Estimates, from a fitted model

For each compound: ML-estimated Debye temperature [kelvin]; ML-estimated volume per atom [Å³]; ML-estimated formation enthalpy [eV/atom]; ML-estimated linear expansion coefficient [10⁻⁶/K]
Bi₂InY₂NdO₉ = 354 14.68 -2.62 10.0
Er₂P₃Au = 284 19.76 -1.09 10.5
Mg(MnPb)6 (P6/mmm) = 203 20.8 0.06 20.8
Co₁.₇Fe₀.₃CrGa = 395 12.08 -0.17 13.5
Y₄SiO₈ = 514 13.27 -3.81 8.5
NiTePd₂ = 208 15.35 -0.29 15.3
InAs₀.₉₇Sb₀.₀₃ = 244 28.0 -0.28 4.9
K₀.₉₇Na₀.₀₃Ge₂P₃ = 288 24.1 -0.29 16.3
Ga₂Sr₂O₅ = 407 14.23 -2.70 9.7
LiAl3 = 504 16.66 -0.12 22.8
CrSb₃ = 247 23.6 -0.06 13.1
Hf₀.₇₁Ta₀.₂₉ = 149 21.1 -0.05 6.6
Zn₁₂Ir₄Tb = 287 15.47 -0.32 12.3
YF2 = 386 14.71 -3.74 13.7
Ba₀.₄₂Ni₄Sb₃Sn₉ = 259 22.2 -0.27 14.2
Mo₂GaS₄ = 352 18.20 -0.88 9.2
Ga₄Al₄Ca₃ = 359 21.0 -0.39 18.1
Cu₂Ag₅O₆ = 209 13.15 -0.32 10.3
SnCuZr = 333 18.60 -0.48 12.0
TeH₂Cl₆ = 159 24.1 -0.55 34.9
Au0.9Co0.1 (Fm-3m) = 165 16.39 0.06 15.4
Eu3Cd = 135 39.4 -0.26 27.5
Re₂Nb₄O₈ = 441 11.94 -2.26 5.2
B₂Mn₃Rh₂ = 434 10.98 -0.36 11.4